Machine-learning estimates, not calculations

crystal, theory, work of separation per unit area [J m-2]
rhombohedral Y6WO12 (01-12) on top of cubic ZnS (110), ML-r2SCAN+rVV10, 1.06
monoclinic NbTe2 (20-1) on top of hexagonal ZrTe (11-20), ML-r2SCAN+rVV10, 1.19
trigonal SrZn2P2 (10-11) on top of tetragonal MgGeP2 (110), ML-r2SCAN+rVV10, 0.57
orthorhombic Ta5B6 (010) on top of cubic ThN (100), ML-r2SCAN+rVV10, 3.1